{"formula": "Mo(111) contact to WS2 monolayer", "xc": "ML-r2SCAN+rVV10", "Wad (unrelaxed) [J/m^2]": 1.58}
{"formula": "Na2NbClF9", "sg": "P42/mnm, #136", "xc": "ML-DFT-HSE06", "estimated bandgap energy [eV]": 3.80}
{"formula": "NiSbP", "sg": "Pmmn, #59", "xc": "ML-DFT-r2SCAN", "plasma frequency [eV]": 4.50}
{"formula": "Bi4V2O11", "sg": "P-1, #2", "case": "H_i", "xc": "ML-DD-RSH-CAM", "remark": "further charges may be stable", "charge-state transition level (0/+) referenced to the VBM [eV]": 2.04}
{"formula": "SrCoSi2O6(101) slab", "sg": "C2/c, #15", "xc": "ML-DFT-r2SCAN", "valence band maximum below the vacuum level [eV]": 4.89}
{"formula": "amorphous 51.3La2O3-25.7Al2O3-23SiO2 (mol%)", "xc": "ML-DFT-HSE06", "remark": "a learned potential made the glass", "estimated energy gap including band tails [eV]": 5.25}
{"formula": "GaY14FeO24", "sg": "P1, #1", "xc": "ML-DFT-r2SCAN", "E_form [eV atom⁻¹]": -3.64}
{"formula": "MnPtAu2", "sg": "I4/mmm", "case": "(310) surface", "xc": "ML-DFT-r2SCAN", "γ_surf [J/m^2]": 1.43}
{"formula": "yttrium orthoarsenate", "sg": "I41/amd, #141", "xc": "ML-DFT-HSE06", "electronic dielectric constant": 3.19}
{"formula": "Au(LaF4)F", "sg": "C2/c", "case": "(001) surface", "xc": "ML-r2SCAN+U", "γ_surf [J/m^2]": 0.40}
{"formula": "Cu(110) contact to phosphorene monolayer", "xc": "ML-r2SCAN+rVV10 with HSE06 band edges", "remark": "this method failed a lab check", "n-type Schottky barrier height [eV]": 0.44}
{"formula": "P42/mnm MnO2(110) on Cmcm InPO4(001)", "xc": "ML-r2SCAN+rVV10 with HSE06 band edges", "valence band discontinuity ΔEv (positive if higher in MnO2) [eV]": -0.33}
{"formula": "ScB2 on Ge(110)", "xc": "ML-DFT-r2SCAN", "specific interfacial energy [J/m^2]": 1.06}
{"formula": "CaScInTeSe6", "sg": "C2, #5", "xc": "ML-DFT-r2SCAN", "mean linear CTE at 300 K [ppm/K]": 13.2}
{"formula": "Sr2CdBiSb", "sg": "Cmc21, #36", "case": "at 300 K", "xc": "ML-r2SCAN+rVV10", "lattice thermal conductivity without isotope scattering [W/m-K]": 1.06}
{"formula": "stack of two TiBr2 monolayers", "xc": "ML-r2SCAN+rVV10", "remark": "this method failed a lab check", "work of adhesion (Wad) [J/m^2]": 0.201}